Estimated by a model fitted to DFT

## cubic In2O3, nearest-neighbor pair of a C_i interstitial and a W_In substitution
ML-HSE06 results
remark: shallow levels aren't counted
E(+3/+2) − E_VBM: 1.85 eV

## zinc-blende CdTe, Na at a site normally held by Cd and a single Sn atom replacing Cd side by side
estimated HSE06 results
neutral complex dissociation energy: 0.96 eV

## ZrO2 (space group P42/nmc), Hf on the Zr site paired with a Zr vacancy in the -4 charge state, tetragonal
surrogate r2SCAN results
migration barrier: 3.36 eV

## SiC, Cr interstitial in charge state +3, 3C
ML-r2SCAN results
rate-limiting migration barrier: 3.18 eV

## ZnSe, Br(i) in charge state +1, zinc-blende
ML-r2SCAN results
diffusion barrier: 0.65 eV

## W, B_W with a neighbouring V_W, bcc
ML-estimated r2SCAN results
migration barrier: 1.85 eV

## Si2N2O (space group Cmc21), one Ta atom in place of a host Si atom and substitutional Nb on the Si site on neighbouring sites
ML-HSE06 results
binding energy (positive if they attract) (Fermi level at the conduction band's bottom): 0.22 eV

## diamond, mobile interstitial Sc with charge +3
ML-estimated r2SCAN results
rate-limiting migration barrier: 2.34 eV

## rock-salt MgO, B on Mg's site next to Cl on O's site
ML-HSE06 results
pair binding energy (B_Mg(0) + Cl_O(+1) → B_Mg–Cl_O(+1)): 1.25 eV

## diamond cubic Si (space group Fd-3m), single Be atom replacing Si and a single Au atom replacing Si side by side
estimated HSE06 results
complex binding energy with E_F at the conduction band's bottom: 0.07 eV

## LiTaO3, +3 state of Au_i, rhombohedral
surrogate HSE06 results
kinetic barrier to long-range diffusion: 2.24 eV

## θ-Al2O3 (space group C2/m), boron atom occupying an aluminum site next to a N_O substitution
ML-estimated HSE06 results
remark: shallow levels aren't counted
transition level for +1/0 relative to the VBM: 1.78 eV

## HfZrO4 (space group Pc), nearest-neighbor pair of a W_Zr substitution and B on the Zr site, an ordered alloy
ML-predicted HSE06 results
binding energy (positive if they attract) (B_Zr(+2) + W_Zr(+2) → B_Zr–W_Zr(+4)): 0.09 eV

## wurtzite GaN (space group P63mc), As_N substitution paired with nitrogen on the gallium site
estimated HSE06 results
remark: shallow levels aren't counted
E_C − ε(+1/0): 1.54 eV

## wurtzite AlN, Se_N with a neighbouring V_N carrying total charge -2
surrogate r2SCAN results
energy barrier for diffusion (excluding formation): 5.13 eV

## diamond-cubic Ge (space group Fd-3m), interstitial beryllium paired with an O_i interstitial
ML-estimated HSE06 results
remark: shallow levels aren't counted
thermodynamic charge transition level (+2/0) from the valence band: 0.34 eV

## cubic Y2O3 (space group Ia-3), P in place of one Y atom paired with interstitial K
ML-predicted HSE06 results
remark: shallow levels aren't counted
ε(+1/-1) referenced to the valence band edge: 4.34 eV

## wurtzite ZnO, nearest-neighbour configuration of Br at a site normally held by O and one Sn atom in place of a host Zn atom
ML-HSE06 results
charge-conserving binding energy for Br_O(+1) + Sn_Zn(+1) → Br_O–Sn_Zn(+2): -0.9 eV

## rutile GeO2, Al on Ge's site next to C on O's site
ML-estimated HSE06 results
E_B (neutral): 1.79 eV

## monoclinic HfO2, Ta on Hf's site next to interstitial Cu
estimated HSE06 results
remark: shallow levels aren't counted
transition level above valence band (0/-1): 4.84 eV

## zinc-blende BAs, nearest-neighbour configuration of one Ca atom in place of a host B atom and one C atom in place of a host As atom
ML-HSE06 results
binding energy (attraction positive) for C_As(-1) + Ca_B(+1) → C_As–Ca_B(0): 1.53 eV

## β-Si3N4, H interstitial and a single Li interstitial on neighbouring sites
ML-HSE06 results
binding energy with pair and constituents neutral: 3.85 eV

## ZnTe (space group F-43m), Se on the Te site paired with a Te vacancy, q = +2, zinc-blende
surrogate r2SCAN results
long-range migration barrier: 1.51 eV

## bulk 2H-MoS2, hafnium replacing a molybdenum atom next to a Li_i interstitial
surrogate HSE06 results
binding energy associated with Hf_Mo(-1) + Li_i(+1) → Hf_Mo–Li_i(0): 0.49 eV